1. film of W2B on SiGe(110): ML-r²SCAN with HSE06 band edges (remark: this method failed a lab check) electron barrier 0.60 eV
2. CaHfSi [P-6m2, no. 187]: ML-r2SCAN meta-GGA bulk modulus 68 GPa
3. YAu on CdTe(110): ML-r²SCAN with HSE06 band edges (remark: this method failed a lab check) electron barrier -0.10 eV
4. antimony [R-3m, no. 166], dilute Zr solute: ML-r²SCAN+rVV10 heat of solution from its element 0.27 eV
5. Cd(0001)–AlF3(10−10) interface: ML-r²SCAN+rVV10 with HSE06 band edges electron barrier 1.62 eV
6. In0.0625Al0.5625Ga0.375As/In0.75Ga0.25As0.3125P0.6875 on GaAs(001): ML-HSE06+SOC (remark: this method failed a lab check) electron barrier from the first layer into the second -0.57 eV
7. TlAgRuCl6 [P-31c, no. 163]: ML-r²SCAN+rVV10 energy of formation -0.85 eV/atom
8. MgCdTe2 [Cm, no. 8], point defect In_Cd, optimal growth conditions for forming the defect: ML-r²SCAN+rVV10 with HSE06 band edges (remark: further charges may be stable) formation energy with Fermi level in mid gap 0.16 eV
9. AgS3Y [Pmna, no. 53]: ML-r²SCAN+rVV10 mean electron mass 0.60 m_e
10. GaN covered by a-Ge2Tm2O7: ML-r²SCAN with hybrid band edges (remark: a learned potential made the glass; this method failed a lab check; 4f levels left out) electron barrier 1.34 eV
11. CaIr2Zn6 [P-31m, no. 162], (10-10) slab: ML-r2SCAN meta-GGA work function 3.40 eV
12. amorphous SiO2/HfO2 with an oxide layer of 75% Pr and 25% Ge: ML-r2SCAN meta-GGA (remark: a learned potential made the glass; this method failed a lab check; the HfO2 is largely crystalline) threshold shift -0.486 V
13. Ca8Pt2Cu [Cm, no. 8]: ML-r2SCAN meta-GGA shear modulus 12.3 GPa
14. Cr3Ga on GaAs(001): ML-r2SCAN meta-GGA interface energy 1.71 J/m²
15. TiPd6Ag [P4/mmm, no. 123]: ML-r2SCAN meta-GGA shear modulus 55 GPa
16. interface of GaSb0.75P0.25 with AlP, coherently strained to (001)-oriented In0.6875Al0.3125As: ML-HSE06+SOC (remark: this method failed a lab check) electron barrier from the first layer into the second -0.46 eV
17. amorphous Sb40Ge5Se55: ML-r2SCAN meta-GGA (remark: a learned potential made the glass) static dielectric constant 25.9
18. MgZn16N16 [P3m1, no. 156], point defect V_N×, at the N-rich extreme: ML-r2SCAN meta-GGA defect formation energy -0.48 eV
19. Li2Mo(PO4)2 [P-3]: ML-r²SCAN+U and HSE06 electronic permittivity 2.95
20. Ba2SrAlGe2 [Ibam, no. 72]: ML-r2SCAN meta-GGA bulk modulus 27.5 GPa
21. Br2O5 [P21/c], (001) surface: ML-r2SCAN meta-GGA ionization energy 8.37 eV
22. CrFe2SnC [P4/mmm]: ML-r2SCAN meta-GGA (remark: without LO-TO splitting) top optical phonon 627 cm-1
23. a-SiO2/a-HfO2 interface with Pr–Sn oxide interlayer (cation ratio 75:25): ML-r2SCAN meta-GGA (remark: a learned potential made the glass; this method failed a lab check; the HfO2 is largely crystalline) threshold shift -0.490 V
24. cation-ordered rock-salt lithium orthoniobate, point defect H_i: ML-DD-RSH-CAM (remark: further charges may be stable) transition level above valence band (0/-1) 6.04 eV
25. CaTi2O5 [Pmmn, no. 59]: ML-r2SCAN meta-GGA (remark: without LO-TO splitting) top optical phonon 913 cm-1
26. iridium [Fm-3m, no. 225], dilute Pt solute: ML-r2SCAN meta-GGA heat of solution from its element 0.26 eV
27. PtInGa [F-43m, no. 216]: ML-r²SCAN+rVV10 shear modulus 25.6 GPa
28. Au4BiSb [F-43m, no. 216]: ML-r2SCAN meta-GGA estimated band gap 0.00 eV
29. rubidium tellurite [C2/m, no. 12]: ML-r²SCAN+D4 static permittivity 6.7
30. Zn2AlAsSe2 [Cmc2_1, no. 36], temperature: 300: ML-r2SCAN meta-GGA mean lattice thermal conductivity with one isotope of each element at 300 K by the Boltzmann equation in r2SCAN 12.9 W/(m K)
31. interface of CaTi0.5Sn0.5O3 with AgSbO3, coherently strained to (001)-oriented NaTaO3: an ML model of a dielectric-dependent hybrid+SOC (remark: this method failed a lab check) electron barrier from the first layer into the second -3.24 eV
32. UAuSb2 [P6_3/mmc, no. 194], point defect V_Sb×, at the Sb-rich extreme: ML-r2SCAN meta-GGA defect formation energy 1.55 eV